README: all listed values are machine-learned estimates of what the stated method would give and should not be cited as calculations or measurements. Some random noise has been added.

Applied to a film of Mg(0001) on V-terminated A15-structured V₃Si(001) with a sheet density of 3.7e14 oxygen atoms per cm² at the interface (remark: not checked against measurements), estimated DFT-r2SCAN gives the relaxed work of separation (cost per unit area of detaching the film, with the impurity on the more favourable face) as 1.22 J/m2.
Note that the estimated DFT-r2SCAN relaxed interfacial work of separation for Nb(110) on rutile-structured MgF₂(101) with 2.6 atoms/nm² of boron where the two meet (remark: not checked against measurements) is about 0.5 J/m2.
Here the impurity-modified work of separation for the Al(111)-on-Nb-terminated aluminium diboride-structured NbB₂(0001) interface carrying 1.0e15 fluorine atoms per square centimetre (remark: this method has passed no lab check, and failed one on pairs that react) is given by estimated r2SCAN+rVV10 as 0.95 J/m2.
Estimated DFT-r2SCAN puts the work of separation for Mg(0001) in contact with B-terminated aluminium diboride-structured MgB₂(0001) across an interface containing fluorine at an areal density of 10.5 nm^-2 (remark: not checked against measurements) at 3.9 J/m2.
For the work of separation (relaxed separated slabs minus the joined interface, per unit area, with the impurity on its preferred side) for the W(110)/X2 oxyorthosilicate-structured Y₂SiO₅(1̄11) junction incorporating 10.6 atoms/nm² of aluminum (remark: this method failed a lab check: a work of adhesion's change between two substrates), the estimated r2SCAN+rVV10 value is 1.7 J/m2.
Modelling the interface between Pt(001) and SiO₂(101) (α-cristobalite type) containing 7.3 atoms/nm² of aluminum (remark: not checked against measurements) with estimated DFT-r2SCAN, one finds that the work of separation is 0.1 J/m2.
